1. Pd(001) in contact with N-terminated TaN(11−21) (ε-TaN type): ML-r2SCAN+rVV10 (remark: this method failed a lab check) work of separation 3.25 J/m²
2. Sc(0001) in contact with CuAl2-type W$_{2}$B(101): ML-r2SCAN+rVV10 (remark: this method failed a lab check) work of separation 4.38 J/m²
3. Sn(100) in contact with anti-rutile-type Ti$_{2}$N(111): ML-r2SCAN+rVV10 (remark: this method failed a lab check) work of separation 1.90 J/m²
4. Bi(0001) in contact with rhombohedral perovskite-type LaAlO$_{3}$(10−10): ML-r2SCAN+rVV10 (remark: this method failed a lab check) work of separation 0.35 J/m²
5. Ni(001) on Ga2O3(11−20) (corundum structure): ML-r2SCAN+rVV10 (remark: this method failed a lab check) work of separation 2.01 J/m²
6. K(110) in contact with B-terminated aluminium diboride-type NbB$_{2}$(0001): ML-r2SCAN+rVV10 (remark: this method failed a lab check) work of separation 1.72 J/m²
7. Al3Sc(111) on HfO2(001) (baddeleyite structure): ML-r2SCAN+rVV10 (remark: this method failed a lab check) work of separation 1.46 J/m²
8. V(110) in contact with antifluorite-type Li$_{2}$O(111): ML-r2SCAN+rVV10 (remark: this method failed a lab check) work of separation 0.81 J/m²